## SrYCrSnO6 (space group Pc)
ML-r²SCAN+U shifted to the HSE06 gap results
ideal solar cell efficiency for a 0.5 μm thick absorber with direct absorption only: 0.0 %

## GeSe₂O₆ (space group No. 5)
ML-r²SCAN shifted to the HSE06 gap results
ideal solar cell efficiency for a 0.5 μm thick absorber with direct absorption only: 0.0 %

## Ge₃MoO₆ (space group No. 15)
ML-r²SCAN+rVV10 shifted to the HSE06 gap results
ideal solar cell efficiency for a 0.5 μm thick absorber with direct absorption only: 9.9 %

## Na₂FeBO₄ (space group No. 2)
ML-r²SCAN shifted to the HSE06 gap results
ideal solar cell efficiency for a 0.5 μm thick absorber with direct absorption only: 0.0 %

## CuZn₂GaS₄ (space group No. 121)
ML-r²SCAN+rVV10 shifted to the HSE06 gap results
ideal solar cell efficiency for a 0.5 μm thick absorber with direct absorption only: 9.1 %

## Rb₂LiHgBr₅ (space group No. 36)
ML-r²SCAN+rVV10 shifted to the HSE06 gap results
ideal solar cell efficiency for a 0.5 μm thick absorber with direct absorption only: 2.8 %

## Fr₃Cs₂K₁₃ScCl₂₁ (space group No. 2)
ML-r²SCAN+rVV10 shifted to the HSE06 gap results
ideal solar cell efficiency for a 0.5 μm thick absorber with direct absorption only: 0.0 %

## KScTl₂Cl₆ (space group No. 148)
ML-r²SCAN+rVV10 shifted to the HSE06 gap results
ideal solar cell efficiency for a 0.5 μm thick absorber with direct absorption only: 0.0 %

## RbAu₂AsS₄ (space group No. 23)
ML-r²SCAN+rVV10 shifted to the HSE06 gap results
ideal solar cell efficiency for a 0.5 μm thick absorber with direct absorption only: 10.0 %

## ZnH₂ (space group No. 61)
ML-r²SCAN shifted to the HSE06 gap results
ideal solar cell efficiency for a 0.5 μm thick absorber with direct absorption only: 0.1 %

## LiAg₇Ga₈O₁₆ (space group No. 12)
ML-r²SCAN shifted to the HSE06 gap results
ideal solar cell efficiency for a 0.5 μm thick absorber with direct absorption only: 1.2 %

## Sr₂ZnPN (space group No. 11)
ML-r²SCAN+rVV10 shifted to the HSE06 gap results
ideal solar cell efficiency for a 0.5 μm thick absorber with direct absorption only: 14.4 %

## LuMo₂O₇F (space group No. 13)
ML-r²SCAN shifted to the HSE06 gap results
ideal solar cell efficiency for a 0.5 μm thick absorber with direct absorption only: 0.0 %

## Mg2ZrSnO6 (space group I-4)
ML-r²SCAN shifted to the HSE06 gap results
ideal solar cell efficiency for a 0.5 μm thick absorber with direct absorption only: 0.0 %

## CdH₁₀C₁₂O₅ (space group No. 62)
ML-r²SCAN+rVV10 shifted to the HSE06 gap results
ideal solar cell efficiency for a 0.5 μm thick absorber with direct absorption only: 0.6 %

## SrLi₄MgBr₈ (space group No. 69)
ML-r²SCAN+rVV10 shifted to the HSE06 gap results
ideal solar cell efficiency for a 0.5 μm thick absorber with direct absorption only: 0.0 %

## ordered LiAlSe₁.₅S₀.₅ (space group No. 5)
ML-r²SCAN+rVV10 shifted to the HSE06 gap results
ideal solar cell efficiency for a 0.5 μm thick absorber with direct absorption only: 0.0 %

## K2MgHf2S6 (space group C2/m)
ML-r²SCAN+rVV10 shifted to the HSE06 gap results
ideal solar cell efficiency for a 0.5 μm thick absorber with direct absorption only: 1.1 %

## K₄U₃Mo₃Se₂₀ (space group No. 29)
ML-r²SCAN shifted to the HSE06 gap results
ideal solar cell efficiency for a 0.5 μm thick absorber with direct absorption only: 26.6 %

## C₄H₆NaN₃O₅ (space group No. 62)
ML-r²SCAN+rVV10 shifted to the HSE06 gap results
ideal solar cell efficiency for a 0.5 μm thick absorber with direct absorption only: 0.0 %

## Cd2Ge2PtO8 (space group F23)
ML-r²SCAN shifted to the HSE06 gap results
ideal solar cell efficiency for a 0.5 μm thick absorber with direct absorption only: 0.4 %

## RbBiTe2 (space group R-3m)
ML-r²SCAN+rVV10 shifted to the HSE06 gap results
ideal solar cell efficiency for a 0.5 μm thick absorber with direct absorption only: 20.7 %

## La₃YSn₄O₁₄ (space group No. 2)
ML-r²SCAN shifted to the HSE06 gap results
ideal solar cell efficiency for a 0.5 μm thick absorber with direct absorption only: 0.0 %

## KBeNO₄ (space group No. 62)
ML-r²SCAN shifted to the HSE06 gap results
ideal solar cell efficiency for a 0.5 μm thick absorber with direct absorption only: 0.0 %